Compound & Space group & System & Functional & Remark & Result \\
\hline
SiO2 & P2221 & N on O's site & ML-DFT-HSE06 & further charges may be stable & transition level ε(+/0) measured from the VBM 1.2 eV \\
LiTaWO6 & R3 & - & ML-DFT-r2SCAN & without LO-TO splitting & top zone-centre optical mode 983 cm⁻¹ \\
Mg7Zr3Sc6SnPt5 & P4/mmm & - & ML-DFT-r2SCAN & - & ħω_p 2.7 eV \\
La2O2Se & P-3m1 & N_Se defect & ML-r2SCAN with HSE06 band edges & further charges may be stable & transition level ε(0/-) measured from the VBM 1.2 eV \\
NaMg4Bi3 & R-3m & V_Bi defect & ML-r2SCAN+rVV10 with HSE06 band edges & further charges may be stable & transition level ε(+/0) measured from the VBM 0.5 eV \\
Ag2MgSiS4 & I-42m & - & ML-DFT-r2SCAN & - & static k value 8 \\
interface between iron (110) and α-silicon nitride-structured silicon nitride (10−10) & - & - & ML-r2SCAN+rVV10 with HSE06 band edges & - & Schottky barrier to the conduction band 3.7 eV \\
interface between silver (001) and lithium chloride (110) & - & - & ML-r2SCAN+rVV10 with HSE06 band edges & - & Schottky barrier to the conduction band 3.7 eV \\
β-Al1.5In0.25Ga0.25O3–β-Al0.75In0.5Ga0.75O3 heterointerface grown on β-Al0.5Ga1.5O3(001) & - & - & an ML model of a dielectric-dependent hybrid + SOC & this method failed a lab check & valence-band edge of β-Al1.5In0.25Ga0.25O3 above that of β-Al0.75In0.5Ga0.75O3 -0.4 eV \\
gallium antimonide (100)–dimolybdenum nitride interface & - & - & ML-r2SCAN with HSE06 band edges & this method failed a lab check & Schottky barrier to the conduction band 0.4 eV \\
CaPSi & P63/mmc & Ca migration by the vacancy mechanism, path: the easiest & ML-r2SCAN on a learned potential's paths & - & migration energy barrier 1.1 eV \\
Al(HVO4)2·H2O & P21/c & - & ML-DFT-HSE06 & - & estimated VBM–CBM gap 4.1 eV \\